Machine-learning estimates.

NiYC (space group P4₂/mmc, No. 131) | ML-DFT-r2SCAN | predicted band gap 0.0 eV
Pb4Zr3HfO12 (space group Pm) | ML-DFT-r2SCAN (remark: without LO-TO splitting) | highest zone-center phonon 766 cm-1
a-Al₂₅As₅Te₃₁Se₃₉ | ML-DFT-r2SCAN (remark: a learned potential made the glass) | static dielectric constant 14
Tl2Ge6O13 (space group C2/m), Sb on Ge's site, in the growth that favours it most | ML-r2SCAN with HSE06 band edges (remark: further charges may be stable) | formation energy with Fermi level in mid gap 0.5 eV
ZnRh₂B (space group Cmcm, No. 63), (010) slab | ML-DFT-r2SCAN | adsorption energy of O by r2SCAN 0.4 eV
amorphous 53Ta₂O₅·37Al₂O₃·10Lu₂O₃ | ML-r2SCAN with HSE06's shift (remark: a learned potential made the glass; this method failed a lab check) | predicted Tauc gap 4.9 eV
Zn₃Sr₃Na₁₂P₈ (space group Cmmm, No. 65), Zn on the Na site | ML-DD-RSH-CAM (remark: further charges may be stable) | transition level above valence band (+1/0) 1.7 eV
NiAl/Si(111) contact | ML-DFT-r2SCAN | interface energy 0.8 J/m²
BiIrSr₂N (space group Pmm2, No. 25) | ML-r2SCAN+rVV10, quasi-harmonic to first order | mean linear thermal expansion at 300 K by r2SCAN 12 10⁻⁶/K
Pb(111)/Si₃N₄(0001) (β-silicon nitride type) | ML-r2SCAN+rVV10 with HSE06 band edges | electron barrier 3.7 eV
Au(111)/X1 oxyorthosilicate-structured La₂SiO₅(1̄01) | ML-r2SCAN+rVV10 (remark: this method failed a lab check) | work of separation 0.7 J/m²
CrWO4 (space group P21/c), (102) surface, from the bulk band edges | ML-r2SCAN+U | ionization potential 5.9 eV
In₆Sb₃Se₇ (space group Pc, No. 7) | ML-r2SCAN and r2SCAN+rVV10 | static dielectric constant 15
orthorhombic SrGd₂O₄(001)/cubic Sc₂O₃(110) | ML-r2SCAN+rVV10 (remark: this method failed a lab check) | work of separation 1.6 J/m²
Ti11Zn4In3Ni2Pd3 (space group Pbam) | ML-DFT-r2SCAN | plasma frequency 2.1 eV
Ir₄Zn₅Al₆NbLa₂ (space group P3̄1m, No. 162), (101̄1) slab | an ML model of the study of adsorption in HSE06+D4 (starting from r2SCAN's structures) | adsorption energy of Cl by HSE06+D4 -2.3 eV
MnSi on GaAs(001) | ML-DFT-r2SCAN | interface energy 2.2 J/m²
YRb₇KIBr₁₀ (space group P1̄, No. 2) | ML-r2SCAN+rVV10 | hole mass 9 m_e
MnSbO₅ (space group P1, No. 1) | ML-r2SCAN+U+rVV10 | hole mass 6 m_e
amorphous Al52Si45Y3 oxide | ML-DFT-r2SCAN (remark: a learned potential made the glass) | formation energy -3.0 eV/atom
beta-magnesium sulfate | ML-DFT-HSE06 | electronic permittivity 2.4
LaBiAs₂O₈ (space group Pmc2₁, No. 26) | ML-DFT-HSE06 | electronic permittivity 3.7
Ti8NiGe7W7 (space group Pnma) | ML-DFT-r2SCAN | predicted band gap 0.0 eV
In0.75Ga0.25As0.875Sb0.125/GaSb on GaSb(001) | ML-HSE06 with spin–orbit coupling (remark: this method failed a lab check) | electron barrier from the first layer into the second 0.9 eV